Machine-learning estimates, not calculations

A nearest-neighbor N_Si–Zr_Si pair in 4H-silicon carbide was studied in ML-estimated HSE06 hybrid DFT, where its binding energy (positive if they attract) (Fermi level at mid-gap) equals 0.55 eV.